Estimates from a network trained on simulations (not simulated directly).

[ML-r2SCAN+rVV10 shifted to the HSE06 gap] Br8H2TlU [P-1]: birefringence at 589 nm = 0.116
[ML-r2SCAN shifted to the HSE06 gap] Li6NbNdO9Sr2 [P-1]: birefringence at 589 nm = 0.031
[ML-r2SCAN+rVV10 shifted to the HSE06 gap] Mg3Ca3Sb2N2 [P63/mmc]: birefringence at 589 nm = 0.178
[ML-r2SCAN+rVV10 shifted to the HSE06 gap] ClSSr [P63/mmc]: birefringence at 589 nm = 0.165
[ML-r2SCAN shifted to the HSE06 gap] Cl3LiMoO4Sr3 [Pmna]: birefringence at 589 nm = 0.050
[ML-r2SCAN shifted to the HSE06 gap] F8HfLi2Pb [I-4]: birefringence at 589 nm = 0.0115
[ML-r2SCAN shifted to the HSE06 gap] LaB12H12 [P31c]: birefringence at 589 nm = 0.32
[ML-r2SCAN shifted to the HSE06 gap] AgS2Y [Pnma]: birefringence at 589 nm = 0.128
[ML-r2SCAN+rVV10 shifted to the HSE06 gap] BaBiFTe2 [P4/nmm]: birefringence at 589 nm = 1.15
[ML-r2SCAN+rVV10 shifted to the HSE06 gap] O8PbSn3 [C222]: birefringence at 589 nm = 0.054
[ML-r2SCAN+U shifted to the HSE06 gap] Ni3O5Sr [Pbam]: birefringence at 589 nm = 0.65
[ML-r2SCAN+U shifted to the HSE06 gap] NiO6SbSc2 [I212121]: birefringence at 589 nm = 0.112
[ML-r2SCAN+rVV10 shifted to the HSE06 gap] Se3SiSn [Cm]: birefringence at 589 nm = 0.58
[ML-r2SCAN shifted to the HSE06 gap] strontium fluoroberyllate [I41/amd]: birefringence at 589 nm = 0.0061
[ML-r2SCAN shifted to the HSE06 gap] CsLi4O5Ta [I4/mmm]: birefringence at 589 nm = 0.036
[ML-r2SCAN shifted to the HSE06 gap] AgInS4Sm2 [Cmcm]: birefringence at 589 nm = 0.131
[ML-r2SCAN shifted to the HSE06 gap] LiMo2O8Tl3 [Cm]: birefringence at 589 nm = 0.042
[ML-r2SCAN+rVV10 shifted to the HSE06 gap] Cs3Sc7S12 [P31m]: birefringence at 589 nm = 0.120
[ML-r2SCAN shifted to the HSE06 gap] Li14O14Rb2Ru3 [Immm]: birefringence at 589 nm = 0.69
[ML-r2SCAN+rVV10 shifted to the HSE06 gap] CdH10In16N4O4S2 [P-1]: birefringence at 589 nm = 0.38
[ML-r2SCAN shifted to the HSE06 gap+SOC] GaRbSe2 [I4/mcm]: birefringence at 589 nm = 0.199
[ML-r2SCAN shifted to the HSE06 gap] K2ThF6 [P-62m]: birefringence at 589 nm = 0.0101
[ML-r2SCAN+rVV10 shifted to the HSE06 gap] calcium nitride [P-3m1]: birefringence at 589 nm = 0.146
[ML-r2SCAN+rVV10 shifted to the HSE06 gap] ordered Zn0.5Hg0.5Cl2 [Cmcm]: birefringence at 589 nm = 0.085